Machine-learning estimates, not calculations

Compound  Symmetry  System  Theory  Remark  Result
bixbyite In2O3  Ia-3  arsenic substituting for oxygen next to a tin atom occupying an indium site  ML-predicted HSE06  -  pair binding energy at total charge 0 0.69 eV
monoclinic HfO2  P21/c  one Sn atom in place of a host Hf atom next to the As_O substitutional defect  ML-predicted HSE06  shallow levels aren't counted  transition level above valence band (+1/-1) 2.33 eV
cubic BAs  F-43m  Hf on B's site next to P on B's site  surrogate HSE06  -  binding energy (positive if they attract) (Hf_B(+1) + P_B(0) + e⁻ → Hf_B–P_B(0)) 0.33 eV
zinc-blende CdTe  -  O substituting for Te as a nearest neighbour of a single Al atom replacing Cd  ML-HSE06  -  binding energy (positive if they attract) (Fermi level at the valence band's top) 0.17 eV
α-quartz SiO2  -  Ba substituting for Si immediately neighbouring Hf at a site normally held by Si  ML-estimated HSE06  shallow levels aren't counted  -1/-2 thermodynamic level (from VBM) 3.64 eV
beta-silicon nitride  P63/m  complex of a bromine-for-nitrogen substitution and a vanadium interstitial  ML-predicted hybrid DFT (HSE06)  -  pairing energy for Br(N)^0 + vanadium(i)^+1 → (Br(N)–vanadium(i))^+1 (positive means attraction) 0.89 eV
diamond cubic Si  Fd3̄m  interstitial Cu atom complexed with an interstitial vanadium atom  ML-DFT-HSE06  -  association energy for (Cuᵢ-vanadiumᵢ)•• formed from Cuᵢ• + vanadiumᵢ• (isolated defects minus complex) 0.09 eV
wurtzite ZnO  P63mc  As on the O site next to substitutional S on the O sublattice  ML-HSE06  shallow levels aren't counted  ε(+3/+2) above the valence band maximum 0.28 eV
TiO2  I41/amd  diffusing Mn interstitials, q = +2, anatase  ML-r2SCAN  -  energy barrier for diffusion (excluding formation) 0.83 eV
cubic BN  -  1NN complex of Mg substituting for B with an interstitial Li atom  ML-HSE06  -  energy released by the reaction Mg_B(-1) + Li_i(+1) → Mg_B–Li_i(0) 1.48 eV
bulk 2H-MoS2  -  W atom occupying a Mo site next to a S_i interstitial  ML-estimated HSE06  -  reaction energy gain for W_Mo(0) + S_i(0) → W_Mo–S_i(0) 0.21 eV
rutile GeO2  -  Ba on Ge's site next to Ba on Ge's site  estimated HSE06  shallow levels aren't counted  ε(-2/-3) − E_V 2.31 eV
4H-SiC  P63mc  P on Si's site next to a vacancy of Si  ML-estimated HSE06  shallow levels aren't counted  ε(+1/0) above the valence band maximum 0.66 eV
wurtzite GaN  P63mc  nearest-neighbor pair of a V_Ga vacancy and a S_N substitution  estimated HSE06  -  pair binding energy (S_N(+1) + v_Ga(-1) → S_N–v_Ga(0)) 2.24 eV
zinc-blende GaAs  -  vanadium interstitial complexed with a N interstitial  ML-predicted HSE06  -  Eb for neutral pair from neutral constituents (> 0 is attractive) 1.94 eV
α-Al2O3  -  Fe_Al-Mg_Al pair  surrogate HSE06  -  stabilization energy of the pair in Fe_Al(-1) + Mg_Al(-1) → Fe_Al–Mg_Al(-2) -0.41 eV
rutile SnO2  -  1NN complex of the Hf-on-Sn substitution with interstitial Cr  estimated HSE06  shallow levels aren't counted  +3/+2 thermodynamic level (from VBM) 1.5 eV
β-Ga2O3  -  single Ag atom replacing Ga and an interstitial H atom on neighbouring sites  ML-predicted HSE06  -  binding energy (attraction positive) for Ag_Ga(-2) + H_i(+1) → Ag_Ga–H_i(-1) 1.37 eV
ZrO2  -  Al_Zr–V_Zr pair with charge -5, monoclinic  estimated r2SCAN  -  rate-limiting migration barrier 2.57 eV
hexagonal La2O3  -  Mg on La's site next to S on O's site  estimated HSE06  -  binding energy (positive if they attract) (between neutral defects) 1.74 eV
InGaZnO4  P2/m  nearest-neighbour pair of the O monovacancy and a single Y atom replacing In, an ordered alloy  ML-HSE06  -  pair binding energy at total charge 0 -0.2 eV
InGaAs2  -  interstitial F atoms in the +1 charge state, ordered zinc-blende  estimated r2SCAN  -  long-range migration barrier 1.05 eV
cubic AlAs  -  Be_Al-Ga_Al complex  ML-estimated HSE06  -  binding energy at E_F = the valence band's top 0.01 eV
C  Fd-3m  Ge on C's site next to a vacancy of C  ML-estimated HSE06  shallow levels aren't counted  transition level above valence band (-1/-2) 3.04 eV